Neural-network predictions for known or invented materials (not simulated directly).

| Crystal | Symmetry | Theory | Optical permittivity ε$_{opt}$ |
|---|---|---|---|
| LaHf$_{3}$F$_{15}$ | R3m | ML-r2SCAN meta-GGA | 2.36 |
| Ba2AlNbO6 | P63mc | ML-HSE06 hybrid DFT | 4.11 |
| Na$_{3}$PO$_{4}$ | P-43n | ML-HSE06 hybrid DFT | 2.16 |
| Ba$_{5}$Sr$_{2}$O$_{5}$(O$_{2}$)$_{2}$ | I4/mmm | ML-r2SCAN meta-GGA | 3.75 |